Machine-learning estimates, not calculations

estimated HSE06 run on cubic BN, C substituting for N paired with Ga replacing a B atom finished: neutral complex dissociation energy = 0.07 eV
estimated HSE06 run on zinc-blende SiGe (F-43m), nearest-neighbour pair of B at a site normally held by Ge and an interstitial N atom, an ordered alloy (remark: shallow levels aren't counted) finished: 0/-1 level relative to the VBM = 0.65 eV
surrogate HSE06 run on zinc-blende ZnSe, single Cu interstitial and one La atom in place of a host Zn atom side by side (remark: shallow levels aren't counted) finished: E(+2/0) − E_VBM = 1.89 eV
ML-HSE06 run on zinc-blende BAs, Mn interstitial in charge state +3 finished: migration enthalpy = 2.1 eV
surrogate HSE06 run on bixbyite Sc2O3, Fe_Sc-Ta_Sc pair (remark: shallow levels aren't counted) finished: E(+3/+2) − E_VBM = 0.51 eV
ML-HSE06 run on α-quartz GeO2 (P3121), nearest-neighbor pair of a germanium interstitial and interstitial copper finished: binding energy (positive if they attract) (Cu_i(+1) + Ge_i(0) → Cu_i–Ge_i(+1)) = 1.89 eV
ML-predicted HSE06 run on Hf0.5Zr0.5O2 in hafnia's polar orthorhombic form, with Hf and Zr in alternate (001) planes, Ti in place of one Zr atom beside a Fe atom occupying a Hf site finished: association energy for Fe_Hf(-1) + Ti_Zr(0) → Fe_Hf–Ti_Zr(-1) = 0.11 eV
surrogate HSE06 run on WS2 (P63/mmc), Sb migration by the interstitial mechanism, bulk 2H, charge -1 finished: energy barrier for diffusion (excluding formation) = 0.99 eV
ML-HSE06 run on α-Al2O3, substitutional Zn on the Al site and Mn at a site normally held by Al side by side (remark: shallow levels aren't counted) finished: transition level above valence band (-1/-2) = 4.11 eV
ML-HSE06 run on sinoite (Si2N2O), Mg_Si substitution beside substitutional F on the O sublattice finished: binding energy (positive if they attract) (F_O(-1) + Mg_Si(-2) → F_O–Mg_Si(-3)) = -0.64 eV
ML-estimated HSE06 run on beta-Ga2O3 (C2/m), Ti substituting for Ga with Ti at a site normally held by Ga as its nearest neighbour (remark: shallow levels aren't counted) finished: +2/+1 ionization level above the VBM = 3.11 eV
ML-HSE06 run on diamond cubic Si (Fd-3m), chromium atom at an interstitial site next to interstitial silicon (remark: shallow levels aren't counted) finished: charge transition level (+1/0) below the conduction band minimum = 0.72 eV
estimated HSE06 run on monoclinic HfO2 (P21/c), substitutional scandium on the hafnium sublattice next to tantalum replacing a hafnium atom (remark: shallow levels aren't counted) finished: transition level above valence band (+1/0) = 0.34 eV
ML-HSE06 run on diamond, complex of one Si atom in place of a host C atom and substitutional Te on the C site at nearest-neighbour separation finished: energy gain upon Si_C(0) + Te_C(+1) → Si_C–Te_C(+1) = -1.08 eV
ML-predicted HSE06 run on Ge, interstitial Br atoms carrying total charge -1, diamond-cubic finished: migration barrier = 1.24 eV
ML-estimated HSE06 run on wurtzite ZnO (P63mc), nearest-neighbour pair of Ga at a site normally held by O and S on the O sublattice (remark: shallow levels aren't counted) finished: ε(+3/+1) measured down from the conduction band edge = 1.58 eV
ML-predicted HSE06 run on rhombohedral LaAlO3, nearest-neighbour pair of the Na-on-La substitution and an extra Li atom between lattice sites (remark: shallow levels aren't counted) finished: E(0/-1) − E_VBM = 0.38 eV
ML-estimated HSE06 run on 4H-SiC, complex of the Mn interstitial and S substituting for C at nearest-neighbour separation finished: E_B (neutral) = 0.86 eV
ML-estimated r2SCAN run on hafnon, HfSiO4, I_int with charge +3 finished: rate-limiting migration barrier = 1.34 eV
ML-HSE06 run on monoclinic ZrO2, Ba atom occupying a Zr site paired with interstitial Fe finished: pair binding energy (Ba_Zr(-2) + Fe_i(+2) → Ba_Zr–Fe_i(0)) = 1.3 eV
surrogate HSE06 run on wurtzite GaN (P63mc), B on Ga's site next to Hf on Ga's site finished: energy gain upon B_Ga(0) + Hf_Ga(+1) → B_Ga–Hf_Ga(+1) = 0.16 eV
ML-estimated HSE06 run on cubic Y2O3 (Ia-3), As_O-K_i complex (remark: shallow levels aren't counted) finished: E_C − ε(+6/+4) = 4.86 eV
surrogate HSE06 run on alpha-quartz silica (P3221, trigonal), defect pair of F at an interstitial site and vanadium at an interstitial site finished: E_bind for F_i^- + vanadium_i^0 -> (F_i–vanadium_i)^- (energy released on pairing) = 0.46 eV
surrogate HSE06 run on bixbyite In2O3, C on In's site next to S on O's site finished: binding energy (positive if they attract) (C_In(+1) + S_O(0) → C_In–S_O(+1)) = 1.6 eV
ML-estimated HSE06 run on TiO2 (I41/amd), diffusing Pd interstitials [+3], anatase finished: energy barrier for diffusion (excluding formation) = 1.27 eV
estimated HSE06 run on alpha-CaF2, As on Ca's site next to interstitial Cr (remark: shallow levels aren't counted) finished: +5/+3 level relative to the VBM = 1.67 eV
ML-predicted HSE06 run on tetragonal rutile SnO2, complex of C substituting for O and W substituting for Sn (remark: shallow levels aren't counted) finished: +4/+2 level relative to the VBM = 1.42 eV
ML-HSE06 run on rhombohedral LiTaO3, +2 state of interstitial Be finished: migration enthalpy = 0.95 eV
surrogate HSE06 run on cubic InP (F-43m), Ag_In-P_In pair finished: Fermi-level-dependent binding energy at the conduction band's bottom = 0.64 eV
ML-estimated HSE06 run on ZrSiO4 (I41/amd), interstitial Co atom with F occupying one O site as its nearest neighbour finished: binding energy (positive if they attract) (Fermi level at mid-gap) = -0.18 eV
surrogate r2SCAN run on rock-salt MgO, interstitial Mn atom in the +1 charge state finished: migration barrier = 0.46 eV
estimated HSE06 run on zinc-blende AlAs, nearest-neighbour pair of Ta substituting for Al and one C atom in place of a host Al atom (remark: shallow levels aren't counted) finished: ε(+2/+1) − E_V = 0.87 eV